Estimates for ideal, clean interfaces

Fm-3m MgSe(100) on P-1 HfZrO4(001) [baddeleyite (001)] by ML-r²SCAN+rVV10 => work of separation 0.8 J/m²
Pm-3n V3Sn(100) on I-43d Y2C3(110) by ML-r²SCAN+rVV10 => work of separation 2.9 J/m²
P6/mmm LaGa2(10-12) on F-43m InP(110) by ML-r²SCAN+rVV10 (remark: this method failed a lab check: work of separation) => work of separation 1.8 J/m²
R-3m CdCl2(0001) on P63/mmc InGaO3(0001) by ML-r²SCAN+rVV10 => work of separation 0.2 J/m²
I4/mmm Sm2O2Te(103) on F-43m LiZnP(110) by ML-r²SCAN+rVV10 => work of separation 0.8 J/m²
Cmcm LaRh(010) on P4/nmm CuMnAs(001) by ML-r²SCAN+rVV10 => work of separation 2.4 J/m²
P-6m2 TaN(11-20) on P-4m2 InGaAs2(112) [zincblende (110)] by ML-r²SCAN+rVV10 (remark: this method failed a lab check: work of separation) => work of separation 1.9 J/m²
I4/mmm VNi3(001) on R-3m RbDyS2(0001) by ML-r²SCAN+rVV10 (remark: this method failed a lab check: work of separation) => work of separation 0.4 J/m²